ML-DFT (r2SCAN) predicts that V2Ni2Rh (C2/m) has a largest principal value of ωp of 3.2 eV.

ML-DFT (r2SCAN) gives monoclinic Y-Mg-Au compound YMg₅Au₆ (P2/m, No. 10) a largest principal value of ωp of 6.4 eV.

ML-DFT (r2SCAN) predicts that ScThGe2 (Cmcm) has a largest principal value of ωp of 3.6 eV.

ML-DFT (r2SCAN) gives monoclinic Mo₁₈P₆Rh₁₅W₂ (C2/m, No. 12) a largest principal value of ωp of 3.5 eV.

ML-DFT (r2SCAN) predicts that SrZrZn9IrAu2 (Cm) has a largest principal value of ωp of 4.5 eV.

ML-DFT (r2SCAN) gives orthorhombic W-Rh-In compound WRh₂In (P2₁2₁2, No. 18) a largest principal value of ωp of 5.0 eV.

ML-DFT (r2SCAN) gives monoclinic Ga₄Ag₂Pd₂ScHf₂ (Pm, No. 6) a largest principal value of ωp of 3.8 eV.

ML-DFT (r2SCAN) gives monoclinic CsGaAs₂Pd (Pc, No. 7) a largest principal value of ωp of 3.9 eV.

ML-DFT (r2SCAN) gives hexagonal Mg-Ir-Ga-Co compound Mg₃Ir₃Ga₂Co (P6̄2m, No. 189) a largest principal value of ωp of 4.4 eV.

ML-DFT (r2SCAN) gives tetragonal V-Ag-Sn compound VAg₆Sn (P4/mmm, No. 123) a largest principal value of ωp of 3.9 eV.

ML-DFT (r2SCAN) predicts that hexagonal Pd-Cu-Ga compound PdCu₃Ga₂ (P6/mmm, No. 191) has a largest principal value of ωp of 7.5 eV.

ML-DFT (r2SCAN) gives tetragonal Sr-Sc-Pt-In compound SrScPt₂In (I4̄m2, No. 119) a largest principal value of ωp of 4.2 eV.